| Formula | Symmetry | System | Functional | Remark | Result |
|---|---|---|---|---|---|
| CaThF6(01-12) | R-3 | - | ML-r²SCAN | - | energy of occupied surface states above the valence band maximum 0.345 eV |
| Zr2Cr3Fe3IrRh | R3m | - | ML-r²SCAN | - | visible light transmission (VLT) through a 10 nm film 17.1 % |
| Ir2Zn3Sn5 | Im-3 | - | ML-r²SCAN | - | volume per atom 20.5 A^3/atom |
| FeRu3O8 | Immm | - | ML-r²SCAN | - | largest atom-resolved magnetic moment 3.44 Bohr magnetons |
| YPd2 | I4/mmm | - | ML-r²SCAN | - | average interband ε₂ between 800 and 2500 nm 17.4 |
| C7H3N2NaO6 | P3_121 | - | ML-r²SCAN+rVV10 | - | estimated min. direct gap (incl. SOC) 2.39 eV |
| YAl2Sn | P4/mmm | - | ML-r²SCAN | - | spectral reflectance R(λ) at 650 nm 65.7 % |
| Ho2ScO2 | C2 | - | ML-r²SCAN | - | spectral reflectance R(λ) at 633 nm 45.5 % |
| NaNdSbO4 | P1 | temp. 300 K | ML-r²SCAN | - | thermal-conductivity-weighted median phonon lifetime 6.3 ps |
| Ca3Au4Zn2 | C2/m | - | ML-r²SCAN | - | figure of merit ρ0λ 15.0 ×10⁻¹⁶ Ω m² |
| La2NiPdCa | P21/m | - | ML-r²SCAN | - | ωp,max 2.80 eV |
| VAu3 | Pmmn | - | ML-r²SCAN | - | density of states at the Fermi energy including spin-orbit interaction 0.469 per eV per atom |
| Ti11Co6Sn3Te10Pd | Cm | - | ML-r²SCAN | - | reflectance dip wavelength 526 nm |
| Ni2CrTa | P4/mmm | - | ML-r²SCAN | - | average interband ε₂ between 800 and 2500 nm 36.5 |
| Mg3Al3GaCu8Re5 | Cm | - | ML-r²SCAN | probably metallic, and in good metals electrons carry most of the heat | theoretical minimum κL 1.01 W/(m·K) |
| Ca4NaP3 | P6_3/mmc | - | ML-r²SCAN | - | ab-plane effective electron mass 0.83 m₀ |